# Output of a DFT surrogate for possibly hypothetical materials

monoclinic ordered MgIn$_{0.4}$Ga$_{0.6}$CuTe$_3$ [Cm, No. 8] was studied in ML-r2SCAN and r2SCAN+rVV10, where its static permittivity equals 11.2.
Within ML-DFT-PBEsol, tetragonal CuGa$_3$Se$_4$Sr$_2$Te$_2$Y$_2$ [P4mm, No. 99] is found to have a bulk modulus of 49.5 GPa.
amorphous Ba43Zn34Si23 oxide was studied in ML-r2SCAN+rVV10 (remark: a learned potential made the glass), where its Young's modulus equals 53 GPa.
Ga$_4$Sb$_{48}$Si$_6$Te$_{42}$ glass was studied in ML-r2SCAN+rVV10 (remark: a learned potential made the glass), where its Young's modulus equals 23.7 GPa.
Within ML-DFT (r2SCAN), a neutral vacant Zn site in tetragonal BeGeZn [P4/nmm, No. 129] (Zn-rich) is found to have a defect formation energy of -0.04 eV.
Ni(001) in contact with KMgF$_3$(110) was studied in ML-r2SCAN+rVV10 (remark: this method failed a lab check), where its work of separation equals 0.73 J/m².
Co$_{30}$H$_{24}$Ta$_{46}$ glass (2.069 g/cm3) was studied in ML-r2SCAN+rVV10 (remark: a learned potential made the glass), where its formation energy equals 0.05 eV/atom.
Within ML-r2SCAN+rVV10, monolayer PtTe2 on VS2 is found to have a unrelaxed work of separation of 0.34 J/m².
Within ML-r2SCAN with hybrid band edges, amorphous Al$_{0.8}$Si$_{0.2}$O$_{0.36}$N$_{0.83}$/GaN (remark: a learned potential made the glass; this method failed a lab check) is found to have an electron barrier of 1.72 eV.
monoclinic Mo$_2$TaV$_6$ [C2/m, No. 12] was studied in ML-DFT (r2SCAN), where its energy of formation equals -0.06 eV/atom.
Within ML-r2SCAN+rVV10, CClCuN7 [P212121] is found to have a hole mass of 9.2 m_e.
orthorhombic GeMnPd [Pnma, No. 62] was studied in ML-DFT (r2SCAN), where its estimated band gap equals 0.00 eV.